Estimates from a network trained on simulations for known or invented materials (not simulated directly).

[ML-DFT-r2SCAN] As1 Be6 P3 (P-3m1): shear modulus G = 59 GPa
[ML-DFT-r2SCAN] NiMgGa2 (P21/m): shear modulus G = 36.2 GPa